{"compound": "Cr", "space_group": "Im-3m", "system": "dilute Cu solute", "method": "ML-r²SCAN", "heat of solution from its element [eV]": 0.9}
{"compound": "monoclinic Bi3La6Sb2Se", "space_group": "C2/m", "method": "ML-r2SCAN+rVV10", "plasma frequency [eV]": 2.6}
{"compound": "amorphous Hf81Ta12S7 oxide", "method": "ML-r²SCAN", "remark": "a learned potential made the glass", "static dielectric constant": 18}
{"compound": "orthorhombic Gd2EuTe4", "space_group": "Pnma", "system": "Eu_Te defect, in the growth that favours it most", "method": "ML-r2SCAN with HSE06 band edges", "remark": "further charges may be stable", "formation energy with Fermi level in mid gap [eV]": 2.3}
{"compound": "cubic Mo3CaN4", "space_group": "Pm-3m", "method": "ML-r²SCAN", "plasma frequency [eV]": 5.1}
{"compound": "orthorhombic BiGd3O6", "space_group": "Pmn21", "system": "N_O defect", "method": "ML-r2SCAN with HSE06 band edges", "remark": "further charges may be stable", "transition level above valence band (0/-1) [eV]": 1.0}
{"compound": "non-crystalline germanium-tellurium-sulfur (40 at.% Ge, 41 at.% Te and 19 at.% S)", "method": "an ML model of a learned potential", "density [g/cm³]": 4.7}
{"compound": "cubic Zn2RuTa2", "space_group": "Fm-3m", "method": "ML-r²SCAN", "plasma frequency [eV]": 2.5}
{"compound": "orthorhombic Sr5B3O9F", "space_group": "Pnma", "method": "ML-HSE06", "estimated band gap [eV]": 5.9}
{"compound": "rhombohedral SnZnO3", "space_group": "R3c", "system": "Ru_Sn defect", "method": "ML-HSE06", "remark": "further charges may be stable", "transition level above valence band (0/-1) [eV]": 2.6}
{"compound": "TiIr on top of aluminum arsenide (001)", "method": "ML-r2SCAN with HSE06 band edges", "remark": "this method failed a lab check", "electron barrier [eV]": 0.8}
{"compound": "lithium (110)/thortveitite-type scandium disilicate (111) interface", "method": "ML-r2SCAN+rVV10", "remark": "this method failed a lab check", "work of separation [J/m²]": 1.1}